Compound	Method	Remark	Result
β-Ga2O3/β-Al0.25In0.5Ga1.25O3 interface, strained to β-Al0.5In0.25Ga1.25O3 (010)	an ML model of a dielectric-dependent hybrid + spin-orbit coupling	this method failed a lab check	conduction band offset ΔEc (positive if lower in β-Ga2O3) -0.27 eV
β-AlGaO3/β-Ga1.75In0.25O3 interface, strained to β-Al0.75Ga1.25O3 (−201)	an ML model of a dielectric-dependent hybrid + spin-orbit coupling	this method failed a lab check	conduction band offset ΔEc (positive if lower in β-AlGaO3) -0.97 eV
SrSn0.25Zr0.75O3/PbHfO3 interface, strained to SrTiO3 (001)	an ML model of a dielectric-dependent hybrid + spin-orbit coupling	this method failed a lab check	conduction band offset ΔEc (positive if lower in SrZr0.75Sn0.25O3) -1.90 eV
β-Ga1.5In0.5O3/β-AlGaO3 interface, strained to β-In2O3 (001)	an ML model of a dielectric-dependent hybrid + spin-orbit coupling	this method failed a lab check	conduction band offset ΔEc (positive if lower in β-In0.5Ga1.5O3) 0.86 eV
β-Al1.5In0.25Ga0.25O3/β-AlGaO3 interface, strained to β-Al0.5In0.5GaO3 (010)	an ML model of a dielectric-dependent hybrid + spin-orbit coupling	this method failed a lab check	conduction band offset ΔEc (positive if lower in β-Al1.5In0.25Ga0.25O3) 0.06 eV
SrTi0.75Zr0.25O3/Na0.5K0.5NbO3 interface, strained to SrTiO3 (001)	an ML model of a dielectric-dependent hybrid + spin-orbit coupling	this method failed a lab check	conduction band offset ΔEc (positive if lower in SrZr0.25Ti0.75O3) -0.60 eV
Sr0.5Ba0.5TiO3/PbZrO3 interface, strained to KTaO3 (001)	an ML model of a dielectric-dependent hybrid + spin-orbit coupling	this method failed a lab check	conduction band offset ΔEc (positive if lower in Ba0.5Sr0.5TiO3) 0.44 eV
KNb0.75Ta0.25O3/Sr0.5Ba0.5TiO3 interface, strained to SrTiO3 (001)	an ML model of a dielectric-dependent hybrid + spin-orbit coupling	this method failed a lab check	conduction band offset ΔEc (positive if lower in KTa0.25Nb0.75O3) 0.56 eV
PbTiO3/AgSbO3 interface, strained to GdScO3 (001)	an ML model of a dielectric-dependent hybrid + spin-orbit coupling	this method failed a lab check	conduction band offset ΔEc (positive if lower in PbTiO3) -1.85 eV
Pb0.5Sr0.5SnO3/CaSnO3 interface, strained to NaSbO3 (001)	an ML model of a dielectric-dependent hybrid + spin-orbit coupling	this method failed a lab check	conduction band offset ΔEc (positive if lower in Sr0.5Pb0.5SnO3) 0.39 eV
β-Ga1.25Al0.75O3/β-Ga1.75In0.25O3 interface, strained to β-Al1.5In0.25Ga0.25O3 (001)	an ML model of a dielectric-dependent hybrid + spin-orbit coupling	this method failed a lab check	conduction band offset ΔEc (positive if lower in β-Al0.75Ga1.25O3) -0.87 eV
BaTi0.75Hf0.25O3/KNbO3 interface, strained to NaNbO3 (001)	an ML model of a dielectric-dependent hybrid + spin-orbit coupling	this method failed a lab check	conduction band offset ΔEc (positive if lower in BaHf0.25Ti0.75O3) -0.59 eV
β-In0.5Al1.5O3/β-In0.25Al0.75GaO3 interface, strained to β-Al0.75In0.25GaO3 (010)	an ML model of a dielectric-dependent hybrid + spin-orbit coupling	this method failed a lab check	conduction band offset ΔEc (positive if lower in β-Al1.5In0.5O3) -0.29 eV
β-Ga2O3/β-Al0.75In0.5Ga0.75O3 interface, strained to β-Al0.25Ga1.75O3 (010)	an ML model of a dielectric-dependent hybrid + spin-orbit coupling	this method failed a lab check	conduction band offset ΔEc (positive if lower in β-Ga2O3) -0.08 eV
AgTaO3/Pb0.5Sr0.5SnO3 interface, strained to PbHfO3 (001)	an ML model of a dielectric-dependent hybrid + spin-orbit coupling	this method failed a lab check	conduction band offset ΔEc (positive if lower in AgTaO3) -0.13 eV
LaGaO3/Pb0.5Sr0.5TiO3 interface, strained to NaSbO3 (001)	an ML model of a dielectric-dependent hybrid + spin-orbit coupling	this method failed a lab check	conduction band offset ΔEc (positive if lower in LaGaO3) -2.10 eV
LaSc0.25Ga0.75O3/KNbO3 interface, strained to K0.5Ag0.5Nb0.75Sb0.25O3 (001)	an ML model of a dielectric-dependent hybrid + spin-orbit coupling	this method failed a lab check	conduction band offset ΔEc (positive if lower in LaGa0.75Sc0.25O3) -3.42 eV
β-Al1.25In0.25Ga0.5O3/β-AlGa0.5In0.5O3 interface, strained to β-Al0.5In0.25Ga1.25O3 (001)	an ML model of a dielectric-dependent hybrid + spin-orbit coupling	this method failed a lab check	conduction band offset ΔEc (positive if lower in β-Al1.25In0.25Ga0.5O3) -0.50 eV
PbZrO3/KTaO3 on SrTiO3(001)	an ML model of a dielectric-dependent hybrid + spin-orbit coupling	this method failed a lab check	conduction band offset ΔEc (positive if lower in PbZrO3) -0.49 eV
La0.5Y0.5Al0.75In0.25O3/CaTiO3 interface, strained to SrTiO3 (001)	an ML model of a dielectric-dependent hybrid + spin-orbit coupling	this method failed a lab check	conduction band offset ΔEc (positive if lower in La0.5Y0.5Al0.75In0.25O3) -2.77 eV
Ba0.5Sr0.5Zr0.5Sn0.5O3/Ba0.5Pb0.5Zr0.5Hf0.5O3 interface, strained to Ba0.5Pb0.5Zr0.5Hf0.5O3 (001)	an ML model of a dielectric-dependent hybrid + spin-orbit coupling	this method failed a lab check	conduction band offset ΔEc (positive if lower in Ba0.5Sr0.5Zr0.5Sn0.5O3) -1.09 eV
β-Ga2O3/β-Ga0.5Al1.5O3 interface, strained to β-Ga2O3 (001)	an ML model of a dielectric-dependent hybrid + spin-orbit coupling	this method failed a lab check	conduction band offset ΔEc (positive if lower in β-Ga2O3) 1.26 eV
LaLu0.25Ga0.75O3/KSb0.5Ta0.5O3 interface, strained to KTaO3 (001)	an ML model of a dielectric-dependent hybrid + spin-orbit coupling	this method failed a lab check	conduction band offset ΔEc (positive if lower in LaGa0.75Lu0.25O3) -1.57 eV
SrTiO3/PbSnO3 interface, strained to CaZrO3 (001)	an ML model of a dielectric-dependent hybrid + spin-orbit coupling	this method failed a lab check	conduction band offset ΔEc (positive if lower in SrTiO3) 0.02 eV
β-Ga2O3/β-Al1.5In0.5O3 on β-Al0.25Ga1.75O3(010)	an ML model of a dielectric-dependent hybrid + spin-orbit coupling	this method failed a lab check	conduction band offset ΔEc (positive if lower in β-Ga2O3) 0.79 eV
LaLu0.25Al0.75O3/YScO3 interface, strained to NaNbO3 (001)	an ML model of a dielectric-dependent hybrid + spin-orbit coupling	this method failed a lab check	conduction band offset ΔEc (positive if lower in LaAl0.75Lu0.25O3) 0.66 eV
BiAlO3/BiIn0.25Ga0.75O3 interface, strained to SrTiO3 (001)	an ML model of a dielectric-dependent hybrid + spin-orbit coupling	this method failed a lab check	conduction band offset ΔEc (positive if lower in BiAlO3) 0.92 eV
PbHf0.5Zr0.5O3/LaScO3 interface, strained to BaGeO3 (001)	an ML model of a dielectric-dependent hybrid + spin-orbit coupling	this method failed a lab check	conduction band offset ΔEc (positive if lower in PbZr0.5Hf0.5O3) 2.23 eV
SrHf0.5Sn0.5O3/Ca0.5Pb0.5SnO3 on PbZrO3(001)	an ML model of a dielectric-dependent hybrid + spin-orbit coupling	this method failed a lab check	conduction band offset ΔEc (positive if lower in SrHf0.5Sn0.5O3) -2.35 eV
β-Ga2O3/β-Al0.25Ga1.75O3 on β-Al1.25In0.25Ga0.5O3(−201)	an ML model of a dielectric-dependent hybrid + spin-orbit coupling	this method failed a lab check	conduction band offset ΔEc (positive if lower in β-Ga2O3) 0.18 eV
β-Al0.5Ga1.5O3/β-Al1.25Ga0.75O3 on β-Al0.25In0.25Ga1.5O3(010)	an ML model of a dielectric-dependent hybrid + spin-orbit coupling	this method failed a lab check	conduction band offset ΔEc (positive if lower in β-Al0.5Ga1.5O3) 0.79 eV
NaSbO3/PbSnO3 interface, strained to CaHf0.5Sn0.5O3 (001)	an ML model of a dielectric-dependent hybrid + spin-orbit coupling	this method failed a lab check	conduction band offset ΔEc (positive if lower in NaSbO3) 1.29 eV